Pd(111)/single-layer PtTe₂ contact | ML-r²SCAN+rVV10 | unrelaxed work of separation 1.9 J/m²